A fitted model's guesses for real and hypothetical materials (not first-principles results).

formula, space group, case, method, remark, ionization energy [eV]
monoclinic BiAlTe3, P21/m, (100) surface plane, ML-DFT-r2SCAN, -, 5.31
Al3RuO6, P2/c, (021) surface, ML-DFT-r2SCAN, -, 5.19
trigonal CaCdPbBr6, P-3, (0001) surface plane, ML-r2SCAN+rVV10, -, 7.35
Tb(OH)2Cl, P21/m, (110) surface, ML-DFT-r2SCAN, 4f levels left out, 6.99
monoclinic HgCd3Te4, P21/c, (001) surface plane, ML-r2SCAN+rVV10, -, 5.51
Ag2Sb2PtS4O2, P4/ncc, (101) surface, ML-DFT-r2SCAN, -, 5.15
BeAl2SiAs4, I-42m, (101) surface, ML-DFT-r2SCAN, -, 5.23
orthorhombic Sr3YN3, Cmce, (100) surface plane, ML-r2SCAN+rVV10, -, 2.12
hexagonal Y3WN5, P63mc, (11-20) surface plane, ML-DFT-r2SCAN, -, 3.61
cubic Zn3MnS4, P-43m, (210) surface plane, ML-r2SCAN+D4, -, 5.74
orthorhombic ZrNbN3, Pnma, (100) surface plane, ML-DFT-r2SCAN, -, 5.78
trigonal MgZrTeO6, P312, (0001) surface plane, ML-r2SCAN+U, -, 7.85
orthorhombic RbPb2InSe4, Cmmm, (111) surface plane, ML-DFT-r2SCAN, -, 4.30
triclinic C7H16N6O3, P-1, (010) surface plane, ML-DFT-r2SCAN, -, 5.55
tetragonal LuBi2O4Br, P4/mmm, (001) surface plane, ML-r2SCAN+rVV10, -, 6.98
orthorhombic FrCuCoF6, Imma, (110) surface plane, ML-DFT-r2SCAN, -, 6.26
RaZnO2, I4/mcm, (112) surface, ML-DFT-r2SCAN, -, 3.84
rhombohedral SrZn(CO3)2, R-3, (10-14) surface plane, ML-DFT-r2SCAN, -, 6.18
Pd8I2O15, P1, (1-20) surface, ML-DFT-r2SCAN, -, 5.84
tetragonal YIn6Sn3PS13, I-4, (112) surface plane, ML-DFT-r2SCAN, -, 5.48
monoclinic LiFeSi2O6, C2/c, (110) surface plane, ML-DFT-r2SCAN, -, 6.99
orthorhombic Ba5Bi3F, Pnma, (201) surface plane, ML-r2SCAN+rVV10, -, 2.89
orthorhombic B6O3N4, Fdd2, (010) surface plane, ML-DFT-r2SCAN, -, 6.33
La2Fe2O3S2, R3, (14-50) surface, ML-r2SCAN+rVV10, -, 3.66